Learned estimates of DFT results.

K3Ca2Cr6Ni13P3 [I4mm], (103)-oriented surface | ML-PBEsol | surface energy γ: 1.09 J/m^2
intermetallic ZrPd6Ni [P4/mmm], (211)-oriented surface | ML-r2SCAN | surface energy γ: 1.78 J/m^2
Ba3P4H7F15 [Cmcm], (111)-oriented surface | ML-r²SCAN+rVV10 | surface energy γ: 0.26 J/m^2
double perovskite NaPr2IrO6, (11-3)-oriented surface | ML-r2SCAN | surface energy γ: 1.17 J/m^2